Estimated by a model fitted to DFT

diamond cubic Si (Fd-3m), Ca–Be defect pair (Ca_Si–Be_i) by estimated HSE06 => association energy for neutral defects (positive if bound) 1.93 eV